Estimates, from a fitted model

For each compound: ML-estimated static relative permittivity; ML-estimated band-gap energy [eV]; ML-estimated volume per atom [Å³]; ML-estimated modulus of rigidity [GPa]
Bi0.14Y0.86VO4 (bismuth yttrium vanadium oxide) | 13.7 3.3 13.5 47
ZrBr3.08I0.02 | 8.2 1.0 31 9
TlNO2 | 10.4 2.5 16.9 9
Co2Ti3Zr3P4O24 | 12.9 2.6 11.9 59
YTaSnO6 (yttrium tantalum tin oxide) | 18.8 4.2 12.5 80
Rb2Fe3S4 (rubidium iron sulfide) | 10.9 0.9 23 15
AgGaS1.9Se0.1 | 8.6 2.6 21 20
Ba2Yb0.4Tb0.6NbCe0.018O6.036 | 35.7 3.6 15.0 73
CrTaTmClO5 | 15.0 2.6 13.6 60
Eu0.99Gd0.01O (europium gadolinium oxide) | 31.1 1.0 17.0 58
Ni9SnP6Se2S24 | 9.2 1.5 20 20
Mg(NO3)2 | 4.45 4.7 12.0 14
Sr3MgTa2O9 (strontium magnesium tantalum oxide) | 27.4 4.5 12.8 90
SiAgBO4 | 6.8 4.5 10.8 51
Cr1.81Ga0.19O3 (chromium gallium oxide) (R-3c, rhombohedral) | 12.9 3.3 9.7 110
Ba2Ti2MnO7 (barium titanium manganese oxide) | 24.4 2.8 14.3 50
Ca0.98Cd0.02IrF6 (calcium cadmium iridium fluoride) | 5.01 2.3 14.9 12
Na0.95K0.05MgF3 (sodium potassium magnesium fluoride) | 7.4 10.6 11.4 43
Ca7ZnGe4 (calcium zinc germanide) | 22.6 0.9 27 30
K2HfO3 | 10.0 5.1 17.6 27
ZnLaFeO4 (zinc lanthanum iron oxide) | 23.0 2.3 12.4 62
Sr3In2N7 (strontium indium nitride) | 18.1 1.4 15.6 46
Eu5Si3Te12 | 13.9 1.1 33 15
AlCs2SeBr9 | 6.2 2.6 36 4.8
SrNi2TeO6 | 10.4 2.7 12.3 57
YRbSO4 (Pnma, orthorhombic) | 8.7 6.0 16.3 25
CaSnSi3O9 | 7.5 6.2 12.6 60
IrNa3HO4 | 9.2 1.3 12.2 23
LiTaS3 (lithium tantalum sulfide) | 35.1 1.1 18.9 27
AsRhO3 | 10.4 1.9 12.3 49
CsZnF3 (cesium zinc fluoride) | 8.3 7.7 17.1 23
GdRuTaO6 (gadolinium ruthenium tantalum oxide) | 24.7 1.3 12.4 67